Q: What does ML-DFT (r2SCAN) give for EuAlGeH (space group #156)?
A: The highest infrared intensity among the vibrational modes is 2510 km/mol.

Task: estimate the ML-r²SCAN+rVV10 and r²SCAN result for SSe (space group #1).
Answer: polaron binding energy E_pol (electron) 0 meV

Q: What does ML-DFT (r2SCAN) give for the lanthanum rhodium oxide LaRhO3 (space group #74) (at 300 K)?
A: The lattice contribution to the thermal conductivity is 5.7 W/mK.

Q: What does ML-r²SCAN shifted to the HSE06 gap give for Rb2NbCu4TcO8 (space group #172)?
A: The index of refraction at 589 nm is 2.41.

Q: What does ML-DFT (r2SCAN) give for Ba5In2Ga2GePd3 (space group #123)?
A: The absorptance averaged over the solar spectrum in the opaque limit is 46.5 %.

Q: What does ML-DFT (r2SCAN) give for SrLa (space group Pnma)?
A: The perceptual lightness L* is 82.8.

Q: What does ML-r²SCAN+rVV10 give for Zn(0001) on TiC(001) (rock salt structure) (remark: this method failed a lab check)?
A: The work of adhesion (capped at twice the metal surface energy) is 1.16 J/m².

Q: What does ML-DFT (r2SCAN) give for PdSn3 intermetallic (space group #139)?
A: The average acoustic velocity is 1.81 km/s.